Zr₄TeSbAs₂ in P1
functional: ML-DFT-r2SCAN
shear modulus of elasticity: 57 GPa

V₃SbO₁₀ in Pc
functional: ML-DFT-r2SCAN
shear modulus of elasticity: 47.7 GPa

CaSn2Bi in P4/mmm
functional: ML-r²SCAN+rVV10
shear modulus of elasticity: 15.0 GPa

Y3TiGa12Fe6 in P31m
functional: ML-DFT-r2SCAN
shear modulus of elasticity: 59 GPa

Mg₄Ca₃Sr₂ in P-3m1
functional: ML-DFT-r2SCAN
shear modulus of elasticity: 10.6 GPa

Ru₃Ir₈Fe₆Mg in P4/mmm
functional: ML-DFT-r2SCAN
shear modulus of elasticity: 136 GPa

MnSeO4 in P2/c
functional: ML-r²SCAN+U
shear modulus of elasticity: 57 GPa

Co₂Hf₉Sr₅O₁₉ in C2
functional: ML-r²SCAN+U
shear modulus of elasticity: 76 GPa